Estimates for ideal, clean interfaces

| compound | method | remark | separation work [J m⁻²] |
|---|---|---|---|
| TaNi$_2$(110)/VRh$_3$(100) interface | ML-estimated r2SCAN+rVV10 | - | 5.15 |
| cubic zinc sulfide (100)/strontium stannate (010) interface | ML-estimated r2SCAN+rVV10 | - | 1.09 |
| P-3m1 HfS2(0001) on P-6m2 GaSe(0001) | ML-estimated r2SCAN+rVV10 | - | 0.29 |
| Ba$_2$OTe(001)/magnesium niobate (110) interface | ML-estimated r2SCAN+rVV10 | - | 0.72 |
| lanthanum monoselenide (100)/KSmS$_2$(10$\bar{1}$4) interface | ML-estimated r2SCAN+rVV10 | this method failed a lab check: work of separation | 1.16 |
| copper(II) sulfide (0001)/rhodium(110) interface | ML-estimated r2SCAN+rVV10 | - | 2.75 |
| Fm-3m Cu(111) on Pm-3m LiTl(100) | ML-estimated r2SCAN+rVV10 | - | 1.89 |
| Fm-3m Th(111) on P63/mmc YSF(0001) | ML-estimated r2SCAN+rVV10 | this method failed a lab check: work of separation | 0.97 |